ML estimates

According to ML-r2SCAN+rVV10, Ba2CaTmInGa2Se9 (Cmc21) has a mh* of 1.11 m_0.

At the ML-DFT-r2SCAN level, (Lu,Sc)Ox-inserted amorphous SiO₂/HfO₂ (inserted cations: 75% Lu, 25% Sc) (remark: a learned potential made the glass; this method failed a lab check; the HfO2 is largely crystalline) shows a ΔVth of -0.216 V.

At the ML-r2SCAN+rVV10 with HSE06 band edges level, a B₁₃C₂(011̄2)/ZnAl₂O₄(100) stack (remark: this method failed a lab check) shows an electron Schottky barrier of 2.26 eV.

According to ML-r2SCAN+U, the (100) facet of monoclinic Mn₃(AsS₄)₂ (P2₁/c, #14) has an ionization energy of 5.74 eV.

According to ML-DFT-r2SCAN, Ag7CuGa8Se8S8 (P1) has an ε_inf of 7.27.

According to ML-DFT-PBEsol, the (10-10) surface of Hf2SiC (P63/mmc) has an E_surf of 1.98 J m-2.

At the ML-DFT-r2SCAN level, trigonal NiIr₄Rh₃ (P3̄, #147) shows a shear modulus of 172 GPa.

According to ML-r2SCAN+rVV10 with HSE06 band edges, tetragonal ZrO₂(100)/SrS(100) has a VBM of the film relative to the substrate of -1.77 eV.

At the ML-DFT-r2SCAN level, CoNi3Pt (P21/m) shows an estimated band gap of 0.00 eV.

According to ML-DFT-r2SCAN, a LaPd₃/InAs(001) stack has a specific interface energy γi of 0.04 J m-2.

At the ML-r2SCAN+rVV10 with HSE06 band edges level, RuS₂(100)/InP(110) shows a VBM of the film relative to the substrate of -0.48 eV.

According to ML-r2SCAN with hybrid band edges, amorphous Ti0.9Al0.1O1.19N0.51 on GaN (remark: a learned potential made the glass; this method failed a lab check) has a conduction-edge offset (insulator relative to the semiconductor) of 0.16 eV.

At the ML-r2SCAN+rVV10 level, tetragonal Na₂CuSbSe₄ (I4̄2m, #121) shows a r2SCAN-BTE orientationally averaged lattice thermal conductivity at 300 K in the isotopically pure limit of 0.67 W/(m K).

According to ML-DFT-r2SCAN, the (210) facet of cubic Er (Pm3̄n, #223) has an E_surf of 1.14 J m-2.

According to ML-r2SCAN+rVV10 with HSE06 band edges, Co(0001) on top of LaAlO₃(112̄0) (rhombohedral perovskite structure) has an electron Schottky barrier of 1.56 eV.

According to ML-DFT-r2SCAN, the (101) surface of TaGa (P4/mmm) has an E_surf of 1.63 J m-2.

According to ML-HSE06+D3, monoclinic Zr₁₅IrO₄₈Cl₁₆ (Pm, #6) has an estimated band gap of 2.07 eV.

According to ML-DFT-r2SCAN, orthorhombic YAu₃Al₂ (Cmmm, #65) has an estimated band gap of 0.00 eV.

At the ML-DFT-r2SCAN level, the (110) facet of orthorhombic Ba₄CaCoSi₈B₄O₂₈ (Fmm2, #42) shows an E_surf of 1.11 J m-2.

At the ML-DFT-HSE06 level, orthorhombic ThPb₂O₆ (Pbcn, #60) shows an εs of 20.4.

At the ML-r2SCAN+rVV10 with HSE06 band edges level, Be(0001) on top of C(001) (diamond structure) shows an electron Schottky barrier of 4.34 eV.

At the ML-r2SCAN+rVV10 level, Fr4SrCdSe4 (I222) shows a formation energy per atom of -1.38 eV atom⁻¹.

According to ML-DFT-r2SCAN, orthorhombic PdTiO₄ (Cmcm, #63) has a conduction-band effective mass of 0.89 m_0.

At the ML-DFT-r2SCAN level, Ca3Cd4In6Hg2N12 (P-1) shows a compression modulus of 104 GPa.

At the ML-DFT-r2SCAN level, the (Pd_S + S_Pd) defect complex in rhombohedral YAlPd₂S₇ (R3, #146) (charge: 0) shows an energy cost of swapping two nearby atoms of 2.00 eV.

According to ML-DFT-r2SCAN, tetragonal Ti₃TaPd₂ (P4/mmm, #123) has a compression modulus of 159 GPa.

At the ML-DFT-HSE06 level, NaBePO4 (I-4) shows an estimated band gap of 7.86 eV.

According to ML-r2SCAN+rVV10, rhombohedral Y₂SnBr₂ (R3̄m, #166) has a conduction-band effective mass of 0.39 m_0.

According to ML-DFT-r2SCAN, cubic Ni₂MnSn (Fm3̄m, #225) has a Drude plasma frequency of 6.46 eV.

According to ML-DFT-r2SCAN, the (101̄1) facet of hexagonal SrO₃Cu₂ (P6₃/mmc, #194) has an E_surf of 0.78 J m-2.

At the ML-r2SCAN+rVV10 level, a-Zn₂₁.₉W₁₃.₁Ga₁.₅O₆₃.₅ (remark: a learned potential made the glass) shows a per-atom formation energy of -1.96 eV atom⁻¹.

According to ML-r2SCAN+U, monoclinic Ta₂O₅ (C2/c, #15) has a compression modulus of 140 GPa.